Surrogate-model predictions

According to ML-predicted r2SCAN+rVV10, FeAl3Si2(001) with a TiB(001) overlayer has a W_sep of 4.24 J m-2. According to ML-predicted r2SCAN+rVV10, Cu3Al(100) with a Sb(01-15) overlayer has a W_sep of 1.37 J m-2. At the ML-predicted r2SCAN+rVV10 level, the Ti-terminated Ti5Si3(10−11)/Pd(111) interface (remark: this method has passed no lab check, and failed one on pairs that react) shows a W_sep of 4.63 J m-2. According to ML-predicted r2SCAN+rVV10, β-MoTe2(001) with a CuAl(11-2) overlayer has a W_sep of 0.81 J m-2. At the ML-predicted r2SCAN+rVV10 level, F-43m ZnTe(111)A on I-42d CuPN2(100) shows a W_sep of 1.39 J m-2. At the ML-predicted r2SCAN+rVV10 level, R-3m PtTe(0001) on C2/m TaAs2(10-1) shows a W_sep of 0.54 J m-2. According to ML-predicted r2SCAN+rVV10, Fm-3m Ir(111) on P21/m MoTe2(001) has a W_sep of 1.6 J m-2. At the ML-predicted r2SCAN+rVV10 level, Ta2GaC(0001) with a PtGe2(101) overlayer shows a W_sep of 3.86 J m-2. According to ML-predicted r2SCAN+rVV10, P63/mmc Sm(0001) on Pm-3m YMg(110) has a W_sep of 1.93 J m-2. According to ML-predicted r2SCAN+rVV10, the N-terminated Ti3AlN(001)/Cu(001) interface (remark: this method has passed no lab check, and failed one on pairs that react) has a W_sep of 2.62 J m-2. At the ML-predicted r2SCAN+rVV10 level, Cmcm BaZnOS(110) on R-3m Ba2NF(0001) shows a W_sep of 0.91 J m-2. According to ML-predicted r2SCAN+rVV10, Cu2SiS3(010) with a VH2(110) overlayer (remark: this method failed a lab check: work of separation) has a W_sep of 1.58 J m-2. At the ML-predicted r2SCAN+rVV10 level, hexagonal NbN(10-10) with a Cr(110) overlayer shows a W_sep of 4.32 J m-2. At the ML-predicted r2SCAN+rVV10 level, the Pd-terminated PdCoO2(0001)/Al3Sc(111) interface (remark: this method has passed no lab check, and failed one on pairs that react) shows a W_sep of 5.17 J m-2. According to ML-predicted r2SCAN+rVV10, the MoO2(010)/K(110) interface (remark: this method has passed no lab check, and failed one on pairs that react) has a W_sep of 1.4 J m-2. At the ML-predicted r2SCAN+rVV10 level, the HfGeO4(001)/K(110) interface (remark: this method failed a lab check: a work of adhesion's change between two substrates) shows a W_sep of 0.73 J m-2. At the ML-predicted r2SCAN+rVV10 level, SrZn2P2(0001) with a HfMo2(111) overlayer (remark: this method failed a lab check: work of separation) shows a W_sep of 3.02 J m-2. According to ML-predicted r2SCAN+rVV10, Bi4Si3O12(110) with a Fe(110) overlayer (remark: this method failed a lab check: work of separation) has a W_sep of 1.29 J m-2. According to ML-predicted r2SCAN+rVV10, the RuO2(101)/Mg(0001) interface (remark: this method has passed no lab check, and failed one on pairs that react) has a W_sep of 3.17 J m-2. At the ML-predicted r2SCAN+rVV10 level, RbYS2(10-14) with an Al(111) overlayer (remark: this method failed a lab check: work of separation) shows a W_sep of 0.49 J m-2. At the ML-predicted r2SCAN+rVV10 level, Pm-3n W(111) on Im-3m V(111) shows a W_sep of 6.93 J m-2. At the ML-predicted r2SCAN+rVV10 level, CrSBr(001) with a Nb2Se3(10-1) overlayer (remark: this method failed a lab check: work of separation) shows a W_sep of 0.26 J m-2. According to ML-predicted r2SCAN+rVV10, TaNi3(001) with a Pd3Sn(111) overlayer has a W_sep of 3.61 J m-2. According to ML-predicted r2SCAN+rVV10, Sn(100) on Mo2N(001) (anti-anatase structure) (remark: this method has passed no lab check, and failed one on pairs that react) has a W_sep of 2.12 J m-2. According to ML-predicted r2SCAN+rVV10, t-ZrO2(101) with a RhSi(110) overlayer (remark: this method failed a lab check: work of separation) has a W_sep of 1.22 J m-2. At the ML-predicted r2SCAN+rVV10 level, Li2Te(111) with a ZrRh3(111) overlayer (remark: this method failed a lab check: work of separation) shows a W_sep of 1.21 J m-2. According to ML-predicted r2SCAN+rVV10, AuZn(110) with a Gd2BiO2(103) overlayer has a W_sep of 1.17 J m-2. According to ML-predicted r2SCAN+rVV10, TaN(11-20) (P-6m2) with a CrB(010) overlayer has a W_sep of 5.21 J m-2. At the ML-predicted r2SCAN+rVV10 level, P42/mnm MoO2(100) on P4/nmm LaCuOS(001) (remark: this method failed a lab check: work of separation) shows a W_sep of 0.81 J m-2. According to ML-predicted r2SCAN+rVV10, Bi2Ir2O7(110) with a TaSe3(001) overlayer has a W_sep of 1.52 J m-2. At the ML-predicted r2SCAN+rVV10 level, P42/m PdS(110) on I4/mmm Ba2PbO4(110) shows a W_sep of 0.76 J m-2. According to ML-predicted r2SCAN+rVV10, RuTe2(100) with a Ge(100) overlayer has a W_sep of 1.4 J m-2.